Output of a DFT surrogate for real and hypothetical materials (not calculations)

Rh2PtGa2Zn3Sr4(10-13) surface (space group P3m1) by ML-DFT-r2SCAN => work function 3.01 eV
amorphous silicon tantalum oxynitride (Si0.88Ta0.12O1.349N0.474) by ML-DFT-r2SCAN (remark: a learned potential made the glass) => formation energy -2.33 eV/atom
Sr2ZnN2 (001)/La2O2S (01-11) interface by ML-r2SCAN+rVV10 with HSE06 band edges => valence offset (film less substrate) 1.79 eV
Sb (space group R-3m), isolated Y solute atom by ML-r2SCAN+rVV10 => heat of solution from its element -1.10 eV